# Surrogate-model predictions for known or invented materials (not first-principles results)

Compound	Symmetry	Functional	Resistivity at 300 K [μΩ cm]
Cs7Rb8In4Br15	P-4m2	ML-GGA-PBEsol	63
Ho2CO	P63/mmc	ML-r2SCAN meta-GGA	69
TeCo₂	Fd3̄m, cubic	ML-GGA-PBEsol	48
Ir₃Ni₂In	R3̄m, rhombohedral	ML-GGA-PBEsol	28.9
Fe₂CrAs₆	P2/m, monoclinic	ML-r2SCAN meta-GGA	84
CoFe₆Ge	P4/mmm, tetragonal	ML-GGA-PBEsol	13.1
Bi₂LaB	P6₂22, hexagonal	ML-r2SCAN meta-GGA	58
Pt₁₂Ni₃Al₂Ti	Pmmm, orthorhombic	ML-r2SCAN meta-GGA	27.2
Hf2Fe5Ge3	Cmc21	ML-r2SCAN meta-GGA	130
Mn2Au5	C2/m	ML-GGA-PBEsol	10.5
Ir₈YSr₃	R3m, rhombohedral	ML-r2SCAN meta-GGA	107
MnMoTaTi	P4mm, tetragonal	ML-GGA-PBEsol	25.1
AlIrSc₂	Fm3̄m, cubic	ML-r2SCAN meta-GGA	27.8
Ni₂Cu₅Zn₃Hf₃	Pc, monoclinic	ML-r2SCAN meta-GGA	39.2
ErNi4As2	P42/mnm	ML-r2SCAN meta-GGA	37.7
CaNd2H6	C2	ML-r2SCAN meta-GGA	41.4
PtHf₃	Cmcm, orthorhombic	ML-PBEsol + SOC	95
ordered Ti₀.₈Zr₀.₂N	R3̄m, rhombohedral	ML-r2SCAN meta-GGA	25.2
Pt₂SrAs₂	C2/m, monoclinic	ML-r2SCAN meta-GGA	47
Sc₃Hf₉C₃S₄N₂	P3m1, trigonal	ML-r2SCAN meta-GGA	50
Cu₅YLaGe₆₄	Immm, orthorhombic	ML-r2SCAN meta-GGA	62
NiCoMg₄Ge₁₂	Cmce, orthorhombic	ML-GGA-PBEsol	32.1
Ni₅Lu₅B₃As₂C₅	I4mm, tetragonal	ML-r2SCAN meta-GGA	41.2
Fe₃₁Ge	Fm3̄m, cubic	ML-GGA-PBEsol	23.5
Ni₂Y₂Ge₃	Cmcm, orthorhombic	ML-GGA-PBEsol	55
ScMn6Sn7	Cm	ML-r2SCAN meta-GGA	113
Rh₁₆Pr₃La₂₄Ca	P1̄, triclinic	ML-r2SCAN meta-GGA	162
Nb₃Se₂	R3̄m, rhombohedral	ML-r2SCAN meta-GGA	37.4
RuRh₂Te₆	Pnnm, orthorhombic	ML-GGA-PBEsol	54
RhNiSi₂	P2₁/m, monoclinic	ML-r2SCAN meta-GGA	23.9
HfY₃Te₂	C2/c, monoclinic	ML-r2SCAN meta-GGA	111
Pt₂YP₂C	I4/mmm, tetragonal	ML-PBEsol + SOC	63